Surrogate-model predictions

monoclinic HfO2, complex of a Na_Hf substitution and a C atom at an interstitial site by ML-predicted HSE06 -> energy gain upon Na_Hf(-3) + C_i(-2) → Na_Hf–C_i(-5) -0.81 eV
4H-SiC (P63mc), complex of Ba substituting for Si and N in place of one Si atom by ML-HSE06 (remark: shallow levels aren't counted) -> location of ε(-2/-3) above the valence band edge 3.13 eV